1. SiGe5H5N2O9 (space group P-1): ML-r2SCAN+rVV10 crystal density 3.40 g/cm³
2. Al4Fe3AgSn6Pt27 (space group Cmcm): ML-DFT-r2SCAN reflectivity at 633 nm 61.2 %